Output of a DFT surrogate for materials that may not exist (not first-principles results)

- BaSn3As3 [R-3]: ML-HSE06 predicted band gap 0.00 eV
- La4RhBr5 [C2/m]: ML-HSE06 predicted band gap 0.00 eV
- HgAsP [Cm]: ML-HSE06 predicted band gap 0.00 eV
- CsRb3Pt2Cl4F8 [P-1]: ML-GW (G₀W₀@HSE06) predicted band gap 6.01 eV
- Hg4Sb2O9 [P1]: ML-HSE06 predicted band gap 1.71 eV
- Ba4MnPa3O12 [Im-3m]: ML-HSE06 predicted band gap 0.00 eV
- KSn6Ge24MoTe32 [R3m]: ML-HSE06 predicted band gap 0.41 eV
- MoSb2S8 [P-1]: ML-HSE06 predicted band gap 0.97 eV